Machine-learning estimates, not calculations

* monoclinic HfO2, single Li atom replacing Hf next to the In_Hf substitutional defect: surrogate HSE06 (remark: shallow levels aren't counted) thermodynamic charge transition level (+1/0) from the valence band 0.52 eV